BaDyCuS3 is characterized by an ML-estimated smallest direct gap of 2.46 eV.